Surrogate-model predictions

film of cubic Li₂S(111) on hexagonal MoS₂(0001)
functional: ML-r2SCAN+rVV10
work of separation: 0.28 J/m²

film of half-Heusler LiZnN(110) on cubic ScF₃(110)
functional: ML-r2SCAN+rVV10
work of separation: 1.25 J/m²

film of hexagonal AlN(0001)A on monoclinic MnPS₃(001)
functional: ML-r2SCAN+rVV10
work of separation: 1.11 J/m²

I4/mmm Pt2Si(101) on R-3m CuAlO2(01-12)
functional: ML-r2SCAN+rVV10
remark: this method failed a lab check: work of separation
work of separation: 0.98 J/m²